Task: estimate the ML-DFT (r2SCAN) result for monoclinic LaSnF7 (space group P2_1) (at 300 K).
Answer: median free path (heat carriers) 4.5 nm

Q: What does ML-r2SCAN+rVV10 and r2SCAN give for Ba2MgN2 (space group Cmc21)?
A: The largest longitudinal e is 0.76 C/m².

Q: What does ML-r2SCAN+U give for Cs2MoOF5 (space group I4mm)?
A: The electron mass (in the ab plane) is 13.6 m_e.

Q: What does ML-r2SCAN+rVV10 give for rhombohedral Ba8Ag3Pt (space group R-3m)?
A: The interband ε2 (1 eV) is 22.1.

Task: estimate the ML-r2SCAN+rVV10 result for SnSe(100) [Pnma] on top of Ge2Sb2Te5(0001).
Answer: shortest distance across 3.59 Å

Q: What does ML-hybrid DFT (HSE06) give for substitutional niobium on the hafnium site in monoclinic Hf9Sn6N10O15 (space group P2_1/c) (remark: further charges may be stable)?
A: The transition level below conduction band (+1/0) is 0.60 eV.

Q: What does ML-r2SCAN shifted to the HSE06 gap give for orthorhombic RbCo3Te4Cl2 (space group Amm2)?
A: The birefringence at long wavelengths is 0.80.

Task: estimate the ML-DFT (r2SCAN) result for orthorhombic La2ZnO4 (space group Cmcm).
Answer: electron Frohlich coupling 2.51